Surrogate-model predictions

Task: estimate the ML-predicted HSE06 result for substitutional Y on the Sn site in the first coordination shell of B substituting for Sn in rutile SnO2 [P42/mnm].
Answer: equilibrium binding energy at the conduction band's bottom 0.13 eV

Task: estimate the ML-estimated HSE06 result for F on O's site next to Na on Ge's site in rutile GeO2 [P42/mnm] (remark: shallow levels aren't counted).
Answer: transition level above valence band (0/-1) 1.06 eV